{"formula": "hexagonal BaAuGaSe3", "sg": "P-6, hexagonal", "xc": "ML-r2SCAN+rVV10 and r2SCAN", "hydrostatic charge coefficient d_h (absolute value) [pC/N]": 0.6}
{"formula": "monoclinic AgGe3S6", "sg": "C2, monoclinic", "xc": "ML-r2SCAN+rVV10 and r2SCAN", "hydrostatic charge coefficient d_h (absolute value) [pC/N]": 6.8}
{"formula": "Ag2ScGaS4", "sg": "I-4", "xc": "ML-DFT-r2SCAN", "hydrostatic charge coefficient d_h (absolute value) [pC/N]": 0.0}
{"formula": "tetragonal ZnZrN2", "sg": "I-42d, tetragonal", "xc": "ML-DFT-r2SCAN", "hydrostatic charge coefficient d_h (absolute value) [pC/N]": 0.0}
{"formula": "monoclinic ZrPa2O6", "sg": "Cm, monoclinic", "xc": "ML-r2SCAN+U and HSE06", "hydrostatic charge coefficient d_h (absolute value) [pC/N]": 3.5}
{"formula": "triclinic In3HfF7", "sg": "P1, triclinic", "xc": "ML-r2SCAN+rVV10 and r2SCAN", "hydrostatic charge coefficient d_h (absolute value) [pC/N]": 15.9}
{"formula": "monoclinic CaZrSi2O7", "sg": "C2, monoclinic", "xc": "ML-DFT-r2SCAN", "hydrostatic charge coefficient d_h (absolute value) [pC/N]": 0.9}
{"formula": "monoclinic SrGe4O9", "sg": "C2, monoclinic", "xc": "ML-DFT-r2SCAN", "hydrostatic charge coefficient d_h (absolute value) [pC/N]": 5.3}
{"formula": "orthorhombic K2SrCdSb2", "sg": "Pmc2_1, orthorhombic", "xc": "ML-r2SCAN+rVV10 and r2SCAN", "hydrostatic charge coefficient d_h (absolute value) [pC/N]": 4.4}
{"formula": "monoclinic Mg3Ga2Se6", "sg": "Cm, monoclinic", "xc": "ML-r2SCAN+rVV10 and r2SCAN", "hydrostatic charge coefficient d_h (absolute value) [pC/N]": 1.8}
{"formula": "orthorhombic CaFe3O4", "sg": "Ama2, orthorhombic", "xc": "ML-PBEsol+U", "hydrostatic charge coefficient d_h (absolute value) [pC/N]": 1.3}
{"formula": "CeTi3O8", "sg": "P1", "xc": "ML-DFT-r2SCAN", "hydrostatic charge coefficient d_h (absolute value) [pC/N]": 8.2}
{"formula": "tetragonal GaBP2", "sg": "I-42d, tetragonal", "xc": "ML-DFT-r2SCAN", "hydrostatic charge coefficient d_h (absolute value) [pC/N]": 0.0}
{"formula": "rhombohedral Cl2TeS2", "sg": "R3m, rhombohedral", "xc": "ML-r2SCAN+rVV10 and r2SCAN", "hydrostatic charge coefficient d_h (absolute value) [pC/N]": 11.0}
{"formula": "monoclinic Nb2O2(S2O5)(SO3)2", "sg": "Pc, monoclinic", "xc": "ML-DFT-r2SCAN", "hydrostatic charge coefficient d_h (absolute value) [pC/N]": 4.2}
{"formula": "monoclinic Y4V2O11", "sg": "Cm, monoclinic", "xc": "ML-DFT-r2SCAN", "hydrostatic charge coefficient d_h (absolute value) [pC/N]": 4.6}
{"formula": "monoclinic Rb2PuTl2Se4", "sg": "P2_1, monoclinic", "xc": "ML-DFT-r2SCAN", "hydrostatic charge coefficient d_h (absolute value) [pC/N]": 3.7}
{"formula": "monoclinic BiMnSbS4", "sg": "P2_1, monoclinic", "xc": "ML-r2SCAN+rVV10 and r2SCAN", "hydrostatic charge coefficient d_h (absolute value) [pC/N]": 13.4}
{"formula": "orthorhombic Hg3Mg2TeSe4", "sg": "Imm2, orthorhombic", "xc": "ML-r2SCAN+rVV10 and r2SCAN", "hydrostatic charge coefficient d_h (absolute value) [pC/N]": 0.9}
{"formula": "tetragonal C12H16TlBF4Nb4O2", "sg": "P-4, tetragonal", "xc": "ML-r2SCAN+rVV10 and r2SCAN", "hydrostatic charge coefficient d_h (absolute value) [pC/N]": 0.5}
{"formula": "tetragonal Be2GaPN4", "sg": "I-4, tetragonal", "xc": "ML-DFT-r2SCAN", "hydrostatic charge coefficient d_h (absolute value) [pC/N]": 0.0}
{"formula": "tetragonal Mg2PtO4", "sg": "P4_122, tetragonal", "xc": "ML-r2SCAN and PBEsol+U", "hydrostatic charge coefficient d_h (absolute value) [pC/N]": 0.0}
{"formula": "orthorhombic LaInS3", "sg": "Pna2_1, orthorhombic", "xc": "ML-DFT-r2SCAN", "hydrostatic charge coefficient d_h (absolute value) [pC/N]": 2.2}
{"formula": "cubic Ga7AlP8", "sg": "F-43m, cubic", "xc": "ML-r2SCAN+rVV10 and r2SCAN", "hydrostatic charge coefficient d_h (absolute value) [pC/N]": 0.0}